Machine-learning estimates, not calculations

ML-predicted HSE06 gives a carbon substitutional on oxygen adjacent to a lithium substitutional on aluminum in alpha-Al2O3 (R-3c, rhombohedral) (remark: shallow levels aren't counted) a transition level (6+/5+) above E_v of 0.05 eV.
ML-estimated HSE06 predicts that an iron substitutional on hafnium adjacent to a scandium substitutional on hafnium in baddeleyite-type HfO2 (remark: shallow levels aren't counted) has a double acceptor level (-/2-) above E_v of 1.41 eV.
ML-estimated HSE06 gives a beryllium substitutional on silicon adjacent to a ruthenium substitutional on carbon in 4H-SiC (P6_3mc, hexagonal) (remark: shallow levels aren't counted) a double acceptor level (-/2-) above E_v of 3.06 eV.